CuGeSiO5(100) surface (#11), from the bulk band edges by ML-r2SCAN+U -> E_vac − E_VBM 7.74 eV
NaCaNbO4 (P21), (101) surface, from the bulk band edges by ML-HSE -> E_vac − E_VBM 6.48 eV
MgFeF6 (P-1), (10-1) surface, from the bulk band edges by ML-r2SCAN+U -> E_vac − E_VBM 9.68 eV
Gd2HfO5(001) surface (#63), from the bulk band edges by ML-HSE -> E_vac − E_VBM 4.90 eV
CsGa3Sb4(110) surface (#60), from the bulk band edges by ML-r²SCAN -> E_vac − E_VBM 3.81 eV
NdCuO2 (P63/mmc), (10-10) surface, from the bulk band edges by ML-HSE (remark: 4f levels left out) -> E_vac − E_VBM 5.65 eV
SnPO3 (P-1), (10-1) surface, from the bulk band edges by ML-HSE -> E_vac − E_VBM 5.86 eV
beta-MnTe2O5(010) surface, from the bulk band edges by ML-r2SCAN+U -> E_vac − E_VBM 5.55 eV
GaSnSbO6 (P-31c), (11-22) surface, from the bulk band edges by ML-HSE -> E_vac − E_VBM 8.99 eV
DyY3S6(001) surface (#11), from the bulk band edges by ML-HSE (remark: 4f levels left out) -> E_vac − E_VBM 5.53 eV
Sr3In2O6(105) surface (#139), from the bulk band edges by ML-HSE -> E_vac − E_VBM 4.51 eV
topaz (Al2SiO4F2), (100)-oriented surface, from the bulk band edges by ML-r²SCAN -> E_vac − E_VBM 10.54 eV
magnesium germanide (Mg2Ge) (#225), (110)-oriented surface, from the bulk band edges by ML-r²SCAN -> E_vac − E_VBM 3.87 eV
InBiO3(114) surface (#71), from the bulk band edges by ML-r²SCAN -> E_vac − E_VBM 5.94 eV
Pt2OBr2(110) surface (#12), from the bulk band edges by ML-r2SCAN+rVV10 -> E_vac − E_VBM 5.94 eV
BaSrTa2Nb2O12 (P31m), (10-10) surface, from the bulk band edges by ML-r²SCAN -> E_vac − E_VBM 7.51 eV
Ta6Nb3Cl2O21F(01-1) surface (#2), from the bulk band edges by ML-HSE -> E_vac − E_VBM 8.97 eV
Cs2NbF6 (P-3m1), (0001) surface, from the bulk band edges by ML-HSE -> E_vac − E_VBM 3.81 eV
BiSc3O6(100) surface (#4), from the bulk band edges by ML-HSE -> E_vac − E_VBM 5.50 eV
LiCd2GaSe4 (I-42m), (001) surface, from the bulk band edges by ML-r2SCAN+rVV10 -> E_vac − E_VBM 5.67 eV
SrZrO3 (C2/m), (10-1) surface, from the bulk band edges by ML-HSE -> E_vac − E_VBM 6.34 eV
MgZnHfO4 (Imma), (110) surface, from the bulk band edges by ML-HSE -> E_vac − E_VBM 6.92 eV
Ca2CrN3 (P-1), (001) surface, from the bulk band edges by ML-r²SCAN -> E_vac − E_VBM 3.89 eV
manganese telluride (MnTe) (#71), (101)-oriented surface, from the bulk band edges by ML-r²SCAN -> E_vac − E_VBM 4.99 eV
C16H18O6(211) surface (#2), from the bulk band edges by ML-HSE -> E_vac − E_VBM 6.27 eV
BaHf(AsO4)2(601) surface (#12), from the bulk band edges by ML-r²SCAN -> E_vac − E_VBM 7.97 eV
ammonium metaarsenite (NH4AsO2) (#14), (011)-oriented surface, from the bulk band edges by ML-HSE -> E_vac − E_VBM 5.72 eV
Cs5B2OsO9(100) surface (#4), from the bulk band edges by ML-HSE -> E_vac − E_VBM 3.48 eV
Zn4OF6(10-15) surface (#186), from the bulk band edges by ML-HSE -> E_vac − E_VBM 8.80 eV
Ga2GeTe(110) surface (#122), from the bulk band edges by ML-HSE -> E_vac − E_VBM 4.96 eV
RbSmZnTe3 (Cmcm), (010) surface, from the bulk band edges by ML-r2SCAN+rVV10 (remark: 4f levels left out) -> E_vac − E_VBM 3.25 eV
Mg2InAlO5(10-10) surface (#194), from the bulk band edges by ML-r²SCAN -> E_vac − E_VBM 6.00 eV